# ML estimates for materials that may not exist (not first-principles results)

[ML-r²SCAN+rVV10] C12H11I2BaNO3 (space group P-1): formation energy = -0.40 eV per atom
[ML-r²SCAN with hybrid band edges] amorphous Tb0.6Zr0.4O1.7 on GaN (remark: a learned potential made the glass; this method failed a lab check; 4f levels left out): electron barrier = 1.48 eV
[ML-r²SCAN] RuSn/amorphous Al2O3 interface (remark: a learned potential made the glass; this method failed a lab check): effective work function = 4.41 eV
[an ML model of the study of a defect (r²SCAN, against HSE06's band edges)] CdZnGe2P4 (space group I-4), Fe on Ge's site (remark: further charges may be stable): defect's formation energy in mid-gap, under the growth that favours it = 1.46 eV
[ML-r²SCAN] Mg2Ge2P3N (space group C2), (201) surface: surface energy = 0.97 J/m²
[ML-GW (G0W0@r²SCAN)] SrMoO4 (space group I41/a): estimated band gap = 6.24 eV
[ML-r²SCAN] Ca2Co (space group Pnma), (101) surface: work function = 2.69 eV
[ML-r²SCAN+U and HSE06] ZnCoGe2O6 (space group P21/c): static dielectric constant = 9.5
[ML-r²SCAN] Rb5AgP2 (space group Immm): bulk modulus = 15.6 GPa
[ML-r²SCAN+rVV10] melt-quenched amorphous Mo0.57W0.24H0.19 (density 1.807 g/cm³) (remark: a learned potential made the glass): Young's modulus = 169 GPa
[ML-r²SCAN] ScCoIrAl (space group F-43m), (111) surface: surface energy = 2.20 J/m²
[ML-r²SCAN+rVV10] amorphous Sn17In23Te60 (remark: a learned potential made the glass): Young's modulus = 25.3 GPa
[ML-r²SCAN] WCr11Si24 (space group P-1): static dielectric constant = 58.1
[ML-r²SCAN with HSE06 band edges] Hf2Au/BAs(110) interface (remark: this method failed a lab check): electron barrier = 1.32 eV
[ML-r²SCAN+U+rVV10 and HSE06] FeNi2(BO3)2 (space group C2/m): static dielectric constant = 8.4
[ML-HSEsol] (NO2)Zr2(PO4)F6 (space group I41md): formation energy = -2.72 eV per atom
[ML-r²SCAN+U] V2Fe3W2Au4O22 (space group P1): mean electron effective mass = 4.6 electron masses
[ML-r²SCAN+rVV10] Cs2K3Ba9Na13O18 (space group Cm): hole mass = 4.9 m_e
[ML-r²SCAN+rVV10] ordered LaTe0.8S0.2 (space group P-3): bulk modulus = 62 GPa
[ML-r²SCAN] La5Co2Zn (space group I4/mcm), (001) surface: work function = 3.15 eV
[ML-r²SCAN] Y2Cu7Al12 (space group P-3), v_{Cu}^0, Cu-rich: formation energy = 0.99 eV
[ML-r²SCAN+rVV10] I4/mmm In(110) on Fdd2 Ba3P4(100) (remark: this method failed a lab check): work of separation = 0.92 J/m²
[ML-r²SCAN+rVV10] bilayer of RuSe (remark: this method failed a lab check): work of separation = 0.448 J/m²
[ML-r²SCAN+rVV10] melt-quenched amorphous W0.36Ge0.33Ti0.31O2.36 (remark: a learned potential made the glass): Young's modulus = 49.1 GPa
[ML-r²SCAN+rVV10 with HSE06 band edges] ZrN(100)/WS2 monolayer junction (remark: this method failed a lab check): electron barrier = 0.20 eV
[ML-r²SCAN+rVV10 with HSE06 band edges] film of GaP(100) on tetragonal ZrO2(100): valence offset (film less substrate) = 3.48 eV
[ML-r²SCAN+rVV10 with HSE06 band edges] C4H10NO5P (space group P-1), v_{C}, in the growth that favours it most (remark: further charges may be stable): formation energy with Fermi level in mid gap = 1.01 eV
[ML-r²SCAN] Ti4RhZn7Al4 (space group Pmmm), (112) surface: work function = 4.37 eV
[ML-r²SCAN] Hf6BePdRh5C (space group P-3m1): shear modulus = 41.9 GPa
[ML-RPBE] AuSn3Se4 (space group Cmmm), (201) surface: surface energy = 0.03 J/m²
[ML-DD-RSH-CAM] Cu2CdSiSe4 (space group Pmn21), In on Cd's site (remark: further charges may be stable): transition level above valence band (+1/0) = 1.80 eV
[ML-r²SCAN+rVV10] CrZn2Al (space group C2/m): shear modulus = 57 GPa